Machine-learning estimates, not calculations

According to surrogate HSE06, the complex formed by a germanium dopant on a molybdenum site and a tantalum dopant on a molybdenum site in 2H-MoS<sub>2</sub> in P6<sub>3</sub>/mmc (remark: shallow levels aren't counted) has an E<sub>CBM</sub> - E(2−/3−) of 0.21 eV. According to surrogate HSE06, Ga on C's site next to O on C's site in 3C-SiC in F-43m (remark: shallow levels aren't counted) has an E<sub>CBM</sub> - E(2+/+) of 1.89 eV. At the ML-predicted HSE06 level, the complex formed by a molybdenum dopant on a gallium site and an arsenic-site vacancy in zinc-blende AsGa (remark: shallow levels aren't counted) shows an E<sub>CBM</sub> - E(0/−) of 0.47 eV. At the ML-predicted HSE06 level, the complex formed by a sulfur dopant on an antimony site and a nickel interstitial in zinc-blende GaSb in F-43m (remark: shallow levels aren't counted) shows an E<sub>CBM</sub> - E(+/−) of 0.09 eV. According to ML-estimated HSE06, the complex formed by a sulfur dopant on a nitrogen site and a titanium dopant on a gallium site in wurtzite GaN in P6<sub>3</sub>mc (remark: shallow levels aren't counted) has an E<sub>CBM</sub> - E(2+/+) of 1.19 eV. According to ML-estimated HSE06, the complex formed by a sulfur dopant on a selenium site and a tin dopant on a zinc site in zinc-blende SeZn (remark: shallow levels aren't counted) has an E<sub>CBM</sub> - E(2+/0) of 0.94 eV. According to ML-HSE06, Ag on B's site next to interstitial O in h-BN in P63/mmc (remark: shallow levels aren't counted) has an E<sub>CBM</sub> - E(2−/4−) of 0.97 eV. At the estimated HSE06 level, As on Be's site next to Te on O's site in wurtzite BeO in P63mc (remark: shallow levels aren't counted) shows an E<sub>CBM</sub> - E(+/−) of 3.8 eV. According to estimated HSE06, the complex formed by a sodium dopant on a zinc site and a phosphorus dopant on a zinc site in zinc-blende SZn in F-43m (remark: shallow levels aren't counted) has an E<sub>CBM</sub> - E(0/2−) of 0.62 eV. At the ML-HSE06 level, the complex formed by a lutetium dopant on a hafnium site and a tantalum dopant on a hafnium site in polar orthorhombic HfO<sub>2</sub> in Pca2<sub>1</sub> (remark: shallow levels aren't counted) shows an E<sub>CBM</sub> - E(3−/4−) of 0.65 eV. At the surrogate HSE06 level, Ag on Si's site next to S on O's site in α-quartz SiO2 in P3221 (remark: shallow levels aren't counted) shows an E<sub>CBM</sub> - E(3+/2+) of 7.14 eV. According to ML-estimated HSE06, the complex formed by a lithium dopant on an aluminum site and a native nitrogen interstitial in 2H-AlN (remark: shallow levels aren't counted) has an E<sub>CBM</sub> - E(3+/2+) of 5.48 eV.